# Values estimated by a neural network for materials that may not exist

With ML-r2SCAN+rVV10, we obtain for the (110) surface of Bi3InS6 (Cmc21) (from the bulk band edges) an electron affinity of 4.39 eV. Calculations on the (116) face of InPaGe2O8 (I-4m2, #119) (from the bulk band edges) with ML-r2SCAN yield an electron affinity of 4.37 eV. With ML-r2SCAN+U, we obtain for the (20-1) face of K2CoPt2O6 (C2/m, #12) (from the bulk band edges) an electron affinity of 1.78 eV. With ML-r2SCAN, we obtain for the (001) face of PmP2O6Br (P43212, #96) (from the bulk band edges) (remark: 4f levels left out) an electron affinity of 2.67 eV. With ML-r2SCAN, we obtain for the (331) face of Rb2SiF6 (Fm-3m, #225) (from the bulk band edges) an electron affinity of 0.58 eV. With ML-r2SCAN, we obtain for the (0001) face of Ba6HfNb4O18 (R-3m, #166) (from the bulk band edges) an electron affinity of 1.63 eV. Calculations on the (01-13) face of La2O3 (P-3m1, #164) (from the bulk band edges) with ML-HSE06 yield an electron affinity of 0.55 eV. With ML-HSE06, we obtain for the (041) face of CsNaHfTe3 (Cmcm, #63) (from the bulk band edges) an electron affinity of 3.14 eV. Calculations on the (101) surface of SrMgSbF (P4/nmm) (from the bulk band edges) with ML-HSE06 yield an electron affinity of 2.46 eV. Calculations on the (001) face of SnTeSe2O8F4 (P21/c, #14) (from the bulk band edges) with ML-HSE06 yield an electron affinity of 4.29 eV. Calculations on the (100) face of BaHfPO5 (C2/c, #15) (from the bulk band edges) with ML-r2SCAN+U yield an electron affinity of 1.21 eV. With ML-HSE06, we obtain for the (10-1) face of La3AlCrO7 (P21, #4) (from the bulk band edges) an electron affinity of 1.29 eV. Calculations on the (100) face of Ca3B2N4 (Cmce, #64) (from the bulk band edges) with ML-r2SCAN yield an electron affinity of -0.29 eV. With ML-r2SCAN+rVV10, we obtain for the (101) surface of SnS (P4/nmm) (from the bulk band edges) an electron affinity of 3.82 eV. With ML-HSE06, we obtain for the (001) face of MgTb2S4 (Pnma, #62) (from the bulk band edges) (remark: 4f levels left out) an electron affinity of 3.59 eV. Calculations on the (110) face of CdAl2S4 (I-4, #82) (from the bulk band edges) with ML-HSE06 yield an electron affinity of 3.82 eV. With ML-HSE06, we obtain for the (102) face of NaBSe2 (I-42d, #122) (from the bulk band edges) an electron affinity of 2.12 eV. With ML-r2SCAN, we obtain for the (100) face of La2Mo3O12 (Pbcn, #60) (from the bulk band edges) an electron affinity of 3.66 eV. With ML-r2SCAN, we obtain for the (10-11) face of CaZnS2 (P3121, #152) (from the bulk band edges) an electron affinity of 2.69 eV. Calculations on the (11-20) face of ZnGaAlO4 (P3m1, #156) (from the bulk band edges) with ML-HSE06 yield an electron affinity of 2.96 eV. With ML-r2SCAN, we obtain for the (041) face of CuMgVO4 (Cmcm, #63) (from the bulk band edges) an electron affinity of 4.19 eV. With ML-r2SCAN, we obtain for the (30-1) face of BaSc2Ti3O10 (P21/m, #11) (from the bulk band edges) an electron affinity of 3.32 eV. Calculations on the (100) face of Sr2ReWO6 (C2/m, #12) (from the bulk band edges) with ML-HSE06 yield an electron affinity of 1.54 eV. Calculations on the (010) face of BaSr3Ca2TeSeO4 (P-1, #2) (from the bulk band edges) with ML-r2SCAN+rVV10 yield an electron affinity of 1.20 eV. With ML-r2SCAN, we obtain for the (100) face of olivine-type NaSmGeO4 (from the bulk band edges) (remark: 4f levels left out) an electron affinity of 0.69 eV. Calculations on the (100) surface of C10H17N3O5 (P-1) (from the bulk band edges) with ML-HSE06 yield an electron affinity of 1.87 eV. With ML-r2SCAN, we obtain for the (100) face of Ag3O(NO2) (I4cm, #108) (from the bulk band edges) an electron affinity of 4.45 eV. Calculations on the (10-13) face of ordered Ba0.5Sr0.5ZrO3 (P63/mmc, #194) (from the bulk band edges) with ML-r2SCAN+U yield an electron affinity of 1.38 eV. With ML-r2SCAN, we obtain for the (100) face of SrTiO3 (P21/c, #14) (from the bulk band edges) an electron affinity of 2.34 eV. Calculations on the (010) face of Cs2La2Ti3O10 (Fdd2, #43) (from the bulk band edges) with ML-HSE06 yield an electron affinity of 0.60 eV. With ML-r2SCAN, we obtain for the (010) face of Pb2Ti4O9Br2 (C2/m, #12) (from the bulk band edges) an electron affinity of 4.04 eV. Calculations on the (001) face of Al2SnTe (I-42d, #122) (from the bulk band edges) with ML-HSE06 yield an electron affinity of 3.73 eV.